Learned estimates of DFT results for known or invented materials (not simulated directly).

[ML-r2SCAN] tetragonal ZrAl4N4 (100) in I4/m: work function = 3.28 eV